Machine-learning estimates, not calculations

hafnium zirconate (space group Pc, #7), Mn dopant on a Hf site next to the O self-interstitial (Mn_Hf–O_i), an ordered alloy / ML-predicted HSE06 hybrid DFT / complex binding energy for (Mn_Hf–O_i)^{5-} formed from Mn_Hf^{3-} + O_i^{2-} (energy cost of separating the pair): -0.2 eV
monoclinic ZrO2 (space group P21/c), Ga on Zr's site next to interstitial O / ML-estimated HSE06 hybrid DFT / complex binding energy for (Ga_Zr–O_i)^{1+} formed from Ga_Zr^{1-} + O_i^{2+} (energy cost of separating the pair): 1.36 eV
beta-gallia (space group C2/m, #12), Co interstitial next to the O self-interstitial (Co_i–O_i) / ML-estimated HSE06 hybrid DFT / complex binding energy for neutral pair from neutral constituents (energy cost of separating the pair): 2.38 eV
monoclinic hafnium dioxide, Lu dopant on a Hf site next to a Re dopant on a Hf site (LuHf–ReHf) / ML-predicted HSE06 hybrid DFT / complex binding energy for (Lu_Hf–Re_Hf)^{1-} formed from Lu_Hf^{1-} + Re_Hf^{0} (energy cost of separating the pair): 0.06 eV
4H-carborundum (space group P6_3mc, #186), Pd dopant on a C site next to a missing Si atom (PdC–VSi) / ML-estimated HSE06 hybrid DFT / complex binding energy for (Pd_C–V_Si)^{1+} formed from Pd_C^{1+} + V_Si^{0} (energy cost of separating the pair): 5.21 eV
zinc-blende GaP (space group F-43m), Ag on Ga's site next to Cl on P's site / estimated HSE06 hybrid DFT / complex binding energy for (Ag_Ga–Cl_P)^{1+} formed from Ag_Ga^{1-} + Cl_P^{2+} (energy cost of separating the pair): 1.46 eV
zinc-blende ZnS, Br dopant on a S site next to a Na interstitial (Br_S–Na_i) / ML-HSE06 hybrid DFT / complex binding energy for (Br_S–Na_i)^{2+} formed from Br_S^{1+} + Na_i^{1+} (energy cost of separating the pair): -0.35 eV
boron nitride (space group F-43m, #216), Ca dopant on a B site next to a S dopant on a N site (CaB–SN) / surrogate HSE06 hybrid DFT / complex binding energy for EF = Ev + Eg/2 (energy cost of separating the pair): 0.66 eV
zinc-blende gallium(III) antimonide (space group F-43m, #216), Hf dopant on a Ga site next to a Mn interstitial (Hf_Ga–Mn_i) / ML-HSE06 hybrid DFT / complex binding energy for neutral pair from neutral constituents (energy cost of separating the pair): 0.31 eV
anatase (titania), Li dopant on a Ti site next to a Re dopant on a Ti site (LiTi–ReTi) / estimated HSE06 hybrid DFT / complex binding energy for (Li_Ti–Re_Ti)^{2-} formed from Li_Ti^{3-} + Re_Ti^{1+} (energy cost of separating the pair): 0.42 eV
wurtzite zinc(II) oxide (space group P6_3mc, #186), Ca dopant on a Zn site next to a Li dopant on a Zn site (CaZn–LiZn) / estimated HSE06 hybrid DFT / complex binding energy for p-type limit, EF = Ev (energy cost of separating the pair): 0.18 eV
alpha-quartz germanium oxide (space group P3_121, #152), Be dopant on a Ge site next to a W dopant on a Ge site (BeGe–WGe) / ML-estimated HSE06 hybrid DFT / complex binding energy for (Be_Ge–W_Ge)^{1-} formed from Be_Ge^{2-} + W_Ge^{1+} (energy cost of separating the pair): 1.9 eV